ML-r²SCAN+rVV10 with HSE06 band edges gives K2S3(010) covered by Ti2N(110) (remark: this method failed a lab check) a barrier height ΦBn of 0.67 eV.

ML-r2SCAN gives the SrPdAs(10-12) surface [P-6m2] an E_surf of 0.88 J/m^2.

ML-r2SCAN predicts that crystalline Hf3Al deposited on amorphous SiO2 (remark: a learned potential made the glass; this method failed a lab check) has a gate electrode EWF of 3.73 eV.

ML-r²SCAN+D3 gives Ge–As–Se–S glass (16 at.% Ge, 5 at.% As, 24 at.% Se and 55 at.% S) (remark: a learned potential made the glass) a predicted band gap (tail states excluded) of 2.19 eV.

ML-r²SCAN+U predicts that the (100) surface of Ca2NiTeO6 [P21/c] has an E_surf of 1.44 J/m^2.

ML-r2SCAN predicts that LaPt5 on top of c-BN(110) has an interfacial energy σ of 3.48 J/m^2.

ML-r²SCAN with HSE06's shift gives Hf–Sb–Se glass (32 at.% Hf, 17 at.% Sb and 51 at.% Se) (remark: a learned potential made the glass; this method failed a lab check) a predicted Tauc gap energy ET of 1.79 eV.

ML-r²SCAN+rVV10 predicts that monolayer WSi2N4 on NiTe2 has a work of adhesion W_adh for rigid separation of 0.28 J/m^2.

ML-r2SCAN gives half-Heusler ZrPtSn (temperature: 300 K) a phonon thermal conductivity of the isotopically pure crystal of 16.8 W/mK.

ML-r²SCAN+rVV10 with HSE06 band edges gives Al3Sc(111) bonded to LiTaO3(10−10) a barrier height ΦBn of 0.79 eV.

ML-r2SCAN gives the (110) surface of Sr3Bi2Si3O12 [Ia-3d] an ionization energy of 4.97 eV.

ML-r²SCAN+rVV10 gives the TlAlP2(102) surface [I-42d] an ionization energy of 5.53 eV.